Machine-learning estimates, not calculations

orthorhombic RuB2 (001)/bcc Nb (110) junction; ML-r²SCAN+rVV10; interfacial work of separation 4.4 J m⁻²
tetragonal FePt (100)/TaN (10-11) (P-62m) junction; ML-r²SCAN+rVV10; interfacial work of separation 3.38 J m⁻²
D03 LaMg3 (110)/tetragonal V5Si3 (110) junction; ML-r²SCAN+rVV10; interfacial work of separation 2.58 J m⁻²
Fm-3m InTe(100) on Fm-3m Co2MnAl(110); ML-r²SCAN+rVV10; interfacial work of separation 1.61 J m⁻²
Pm-3n Nb3Te(111) on Fd-3m LaMg2(111); ML-r²SCAN+rVV10; interfacial work of separation 2.3 J m⁻²
C15 YNi2 (110)/orthorhombic TlF (100) junction; ML-r²SCAN+rVV10 (remark: this method failed a lab check: work of separation); interfacial work of separation 1.18 J m⁻²
rocksaline MgMoN2 (10-12)/orthorhombic PbZrO3 (001) junction; ML-r²SCAN+rVV10; interfacial work of separation 2.06 J m⁻²
cuprite Cu2O (110)/cubic CuCl (110) junction; ML-r²SCAN+rVV10; interfacial work of separation 0.87 J m⁻²
hexagonal Ru (0001)/tetragonal PaAs2 (001) junction; ML-r²SCAN+rVV10; interfacial work of separation 3.29 J m⁻²
TiAl (101) on La2SiO5 (100) (X1 oxyorthosilicate type); ML-r²SCAN+rVV10 (remark: this method failed a lab check: a work of adhesion's change between two substrates); interfacial work of separation 1.39 J m⁻²
tetragonal MoO2 (101)/rhombohedral ScCl3 (0001) junction; ML-r²SCAN+rVV10 (remark: this method failed a lab check: work of separation); interfacial work of separation 0.36 J m⁻²
Pd (111) on Al-ended Ti3AlC2 (0001) (312 MAX type); ML-r²SCAN+rVV10 (remark: this method has passed no lab check, and failed one on pairs that react); interfacial work of separation 4.67 J m⁻²
AuCu3-type TmIn3 (100)/hexagonal Zn (0001) junction; ML-r²SCAN+rVV10; interfacial work of separation 1.62 J m⁻²
bcc K (100)/hexagonal Ti5Si3 (0001) junction; ML-r²SCAN+rVV10; interfacial work of separation 0.94 J m⁻²
Pm-3m ScRh3(111) on Fm-3m Al(110); ML-r²SCAN+rVV10; interfacial work of separation 3.77 J m⁻²
rhombohedral LaAlO3 (0001)/hexagonal GaN (10-10) junction; ML-r²SCAN+rVV10; interfacial work of separation 1.5 J m⁻²
Pm-3m YAg(111) on Im-3m W(111); ML-r²SCAN+rVV10; interfacial work of separation 3.33 J m⁻²
R32 Ni3S2(01-12) on Pm-3m CsPbBr3(100); ML-r²SCAN+rVV10 (remark: this method failed a lab check: work of separation); interfacial work of separation 0.79 J m⁻²
monoclinic Ta6S (10-1)/cubic PbSe (110) junction; ML-r²SCAN+rVV10 (remark: this method failed a lab check: work of separation); interfacial work of separation 1.99 J m⁻²
marcasite-type CuSe2 (010)/cubic BaO (100) junction; ML-r²SCAN+rVV10 (remark: this method failed a lab check: work of separation); interfacial work of separation 0.55 J m⁻²
cubic LaCd (110)/CsCl-type YbIn (100) junction; ML-r²SCAN+rVV10; interfacial work of separation 2.04 J m⁻²
Pm-3m CsBr(110) on R-3m CaCN2(11-20); ML-r²SCAN+rVV10; interfacial work of separation 0.65 J m⁻²
B20 PdGa (100)/cubic NbC (100) junction; ML-r²SCAN+rVV10; interfacial work of separation 1.67 J m⁻²
P63/mmc Cr2AlC(0001) on F-43m InP(111)A; ML-r²SCAN+rVV10 (remark: this method failed a lab check: work of separation); interfacial work of separation 3.32 J m⁻²